Properties predicted by machine learning (not calculations).

We ran ML-r²SCAN on CaScIn3HgS8 (Ibam) (remark: without LO-TO splitting) and found that its highest Γ-point phonon frequency is 370 cm⁻¹.

When the InxGa1−xAs (x = 0.375)/AlAs heterojunction (substrate: GaAs(001)) is calculated with ML-HSE06 + SOC (remark: this method failed a lab check), the electron barrier from In0.375Ga0.625As into AlAs is 0.44 eV.

We ran ML-DD-r2SCANH on Al2Cd3Si3O12 garnet and found that its predicted band gap is 6.60 eV.

We ran ML-r²SCAN on Co4Mn3Ge (Fmmm) and found that its electrical resistivity at 300 K is 38.2 μΩ-cm.

We ran an ML model of a learned potential on amorphous Al52Sb28Y12Ti8 oxide and found that its mass density (ρ) is 3.98 g/cm3.

When Co alloyed with Rh (T = 600 K) is calculated with ML-r²SCAN, the grain boundary segregation free energy is -0.23 eV.

We ran ML-r2SCAN+rVV10 on 2L-Ni2SbTe2 (remark: this method failed a lab check) and found that its work of adhesion is 0.423 J m⁻².

We ran ML-r2SCAN with HSE06 band edges on the 6H-SiC (000-1)/PdSi interface (remark: this method failed a lab check) and found that its electron injection barrier is 1.49 eV.

We ran an ML model of a dielectric-dependent hybrid + SOC on the β-Al0.75In0.5Ga0.75O3/β-(AlxGa1−x)2O3 (x = 0.125) heterojunction (substrate: β-Al0.75Ga1.25O3(010)) (remark: this method failed a lab check) and found that its hole barrier from β-Al0.75In0.5Ga0.75O3 into β-Al0.25Ga1.75O3 is 0.08 eV.

When SiO2 with a Ga3Al overlayer is calculated with ML-r²SCAN (remark: a learned potential made the glass), the ideal work of separation with unrelaxed surfaces is 0.35 J m⁻².

When the AlSb (001)/Ru2P interface is calculated with ML-r²SCAN, the interface energy E_int is 0.61 J m⁻².

When the (0001) surface of MnPSe3 (R-3) (from the bulk band edges) is calculated with ML-HSE06, the VBM depth below vacuum is 6.19 eV.

When amorphous tantalum tungsten niobium oxide (Ta0.47W0.35Nb0.18O2.675) is calculated with ML-r2SCAN+rVV10 (remark: a learned potential made the glass), the elastic modulus (E) is 58 GPa.

When GaBiO3 (R-3) is calculated with ML-r²SCAN, the average electron effective mass is 0.86 m_0.

When Ga(i) diffusion in Ga26CdP26S (R3m) (ion charge: 2, path: the easiest) is calculated with ML-r2SCAN on a learned potential's paths, the Em is 0.89 eV.

We ran ML-r²SCAN on Ga2Ni2Hf (I4/mmm) (remark: without LO-TO splitting) and found that its highest Γ-point phonon frequency is 276 cm⁻¹.

When Al0.81Zr0.19O1.59 glass is calculated with ML-r2SCAN+rVV10 (remark: a learned potential made the glass), the elastic modulus (E) is 154 GPa.

We ran an ML model of a learned potential on La0.46Si0.35Al0.1Sr0.09O1.63 glass and found that its mass density (ρ) is 4.66 g/cm3.

We ran ML-r²SCAN on Al3In3Sr2S14(010) (C2/c) and found that its VBM depth below vacuum is 5.28 eV.

We ran ML-r²SCAN on AgCu2Ba3Te3F3 (R3) and found that its predicted band gap is 1.76 eV.

When Li at the Ga position in gallium phosphide (GaP) (F-43m) is calculated with ML-HSE06 (remark: further charges may be stable), the (0/-) thermodynamic transition level above the valence band edge is 0.24 eV.

We ran ML-r²SCAN on TiYAsN4 (P21/m) and found that its G is 66 GPa.

We ran ML-r²SCAN on Si0.33Te0.05Se0.62 glass (remark: a learned potential made the glass) and found that its dielectric constant κ (static) is 6.01.

We ran ML-r²SCAN on Sb2CoO6 (Pca2_1) and found that its ε∞ (r2SCAN) is 4.69.